Estimated by a model fitted to DFT

| Compound | Space group | System | Method | Remark | Result |
|---|---|---|---|---|---|
| sapphire (Al2O3) | - | nearest-neighbour configuration of In at a site normally held by Al and substitutional P on the Al site | ML-estimated HSE06 | - | binding energy of the neutral pair 0.31 eV |
| wurtzite zinc oxide | P6_3mc | vanadium interstitial paired with a substitutional Fe impurity at the Zn site | estimated hybrid DFT (HSE06) | shallow levels aren't counted | transition level above valence band (+3/+2) 1.05 eV |
| C54 TiSi2 | - | vacancy-assisted Pd on Si sites (with V_Si) | estimated r2SCAN | - | hopping barrier for long-range diffusion 1.41 eV |
| InGaZnO4 | P2/m | V_Ga vacancy beside an In_Zn substitution, an ordered alloy | surrogate HSE06 | - | E_B (neutral) 1.84 eV |
| Si3N4 | - | Mn interstitial in charge state +1, β-phase | ML-r2SCAN | - | long-range migration barrier 0.19 eV |
| wurtzite BeO | - | Ca on the Be sublattice paired with a single H interstitial at nearest-neighbour distance | ML-estimated HSE06 | shallow levels aren't counted | transition level for +1/-1 relative to the VBM 5.51 eV |
| silicon | - | iron interstitial next to a sodium atom at an interstitial site | estimated HSE06 | shallow levels aren't counted | position of the +2/+1 level above the VBM 0.33 eV |
| monoclinic HfO2 | - | Li interstitial paired with a single P atom replacing Hf at nearest-neighbour distance | ML-predicted HSE06 | - | binding energy (positive if they attract) (P_Hf(-1) + Li_i(+1) → P_Hf–Li_i(0)) 0.98 eV |
| diamond-cubic Ge | Fd-3m | La on Ge's site next to Sn on Ge's site | ML-predicted HSE06 | - | charge-conserving binding energy for La_Ge(+1) + Sn_Ge(0) → La_Ge–Sn_Ge(+1) 0.25 eV |
| SiC | P63mc | +1 state of Ta_i, 4H | ML-estimated r2SCAN | - | kinetic barrier to long-range diffusion 2.34 eV |
| Cu2O | - | interstitial Ba atoms, q = +2, cuprite | ML-predicted r2SCAN | - | migration barrier 0.45 eV |
| 2H-WSe2 | - | 1NN complex of W occupying one Se site with an extra Cu atom between lattice sites | ML-HSE06 | shallow levels aren't counted | (+1/0) level measured from the valence band maximum 1.23 eV |
| bulk hexagonal BN | - | Nb on B's site next to a vacancy of N | ML-predicted HSE06 | - | fixed-charge binding energy for Nb_B(0) + v_N(+1) → Nb_B–v_N(+1) 3.68 eV |
| 3C-GaP | - | Hf_Ga-Si_P complex | surrogate HSE06 | - | energy lowering upon pairing, Hf_Ga(+1) + Si_P(-1) → Hf_Ga–Si_P(0) 0.45 eV |
| Nb | - | interstitially diffusing N, bcc | surrogate r2SCAN | - | migration barrier 1.36 eV |
| bixbyite In2O3 | - | Sb at a site normally held by In next to one F atom in place of a host O atom | ML-predicted HSE06 | - | binding energy (positive if they attract) (F_O(+1) + Sb_In(+2) → F_O–Sb_In(+3)) -0.95 eV |
| rutile GeO2 | - | B on the Ge site next to interstitial C | ML-estimated HSE06 | - | binding energy, neutral complex from neutral partners 4.54 eV |
| monoclinic ZrO2 | - | 1NN complex of a single C atom replacing O with a single Be atom replacing Zr | estimated HSE06 | - | binding energy with pair and constituents neutral 6.09 eV |
| diamond (C) | - | O on C's site next to interstitial Li | estimated HSE06 | shallow levels aren't counted | thermodynamic +2/+1 level above the valence band 0.21 eV |
| alpha-quartz SiO2 | - | complex of fluorine substituting for oxygen and an extra, interstitial lithium atom | estimated HSE06 | - | binding energy with the Fermi level at mid-gap -0.82 eV |
| β-Ga2O3 | - | W_Ga-Fe_i pair | ML-estimated HSE06 | shallow levels aren't counted | +1/0 thermodynamic level below the CBM 0.41 eV |
| rutile (TiO2) | - | nearest-neighbor pair of a F atom at an interstitial site and Be in place of one Ti atom | ML-HSE06 | - | charge-conserving binding energy for Be_Ti(-2) + F_i(-1) → Be_Ti–F_i(-3) 0.16 eV |
| ZB InP | - | indium atom at an interstitial site beside boron replacing an indium atom | ML-HSE06 | - | complex binding energy with E_F at the conduction band's bottom 1.04 eV |
| zinc-blende SiGe | F-43m | single Zn atom replacing Si with Pt occupying one Si site as its nearest neighbour, an ordered alloy | ML-predicted HSE06 | shallow levels aren't counted | -1/-2 charge-state transition energy above the VBM 0.66 eV |
| wurtzite GaN | - | interstitial F immediately neighbouring one Zr atom in place of a host Ga atom | ML-predicted HSE06 | shallow levels aren't counted | thermodynamic charge transition level (+1/0) from the valence band 0.24 eV |
| MgO | Fm-3m | interstitial Cr atom paired with a single Be atom replacing Mg at nearest-neighbour distance | ML-predicted HSE06 | - | binding energy of the +3 complex 1.05 eV |
| Sc2O3 | Ia-3 | Cd migration by the vacancy mechanism, bixbyite, on Sc's site, paired with a vacancy of Sc, charge -4 | ML-estimated r2SCAN | - | long-range migration barrier 2.31 eV |
| bulk 2H-MoS2 | - | K_Mo-Mn_i pair | surrogate HSE06 | - | binding energy (positive if they attract) (Fermi level at the valence band's top) 1.12 eV |
| zinc-blende ZnS | - | F on S's site next to a vacancy of S | ML-estimated HSE06 | - | binding energy of the +1 complex 0.38 eV |
| hafnon, HfSiO4 | - | Be_Si-Co_i complex | ML-HSE06 | shallow levels aren't counted | CBM-referenced depth of ε(-1/-2) 0.58 eV |
| 2H-WS2 | - | lanthanum substituting for tungsten next to the sulfur vacancy | ML-estimated HSE06 | - | equilibrium binding energy at mid-gap 0.81 eV |
| LiTaO3 | R3c | migration of interstitial Ru, rhombohedral, charge +1 | ML-HSE06 | - | hopping barrier for long-range diffusion 1.97 eV |